A fitted model's guesses for known or invented materials (not calculations).

formula	space group	case	functional	remark	formation energy with Fermi level at valence band top (charge 0) [eV]
LaLuO3	Pnma	N on O's site, in the growth that favours it most	ML-r2SCAN with HSE06 band edges	further charges may be stable	2.02
Rh2ZnSe4	Fd-3m	Br_Se center, in the growth limit that most favours this defect	ML-r2SCAN with HSE06 band edges	further charges may be stable	1.37
Sc2SeS2	Immm	N_S center, in the growth limit that most favours this defect	ML-r2SCAN with HSE06 band edges	further charges may be stable	2.16
Sr3SbN	P6_3/mmc	S_N center, in the growth limit that most favours this defect	ML-r2SCAN+rVV10 with HSE06 band edges	further charges may be stable	1.72
GaBaF5	P2_12_12_1	Cl_F center, in the growth limit that most favours this defect	ML-r2SCAN with HSE06 band edges	further charges may be stable	0.75
SrBa2As4	Fdd2	C_As center, in the growth limit that most favours this defect	ML-r2SCAN+rVV10 with HSE06 band edges	further charges may be stable	3.39
La3GaN4	Cm	N_i center, in the growth limit that most favours this defect	ML-r2SCAN with HSE06 band edges	further charges may be stable	2.11
BeCu2SiSe4	I-42m	Al_Be center, in the growth limit that most favours this defect	ML-r2SCAN with HSE06 band edges	further charges may be stable	1.65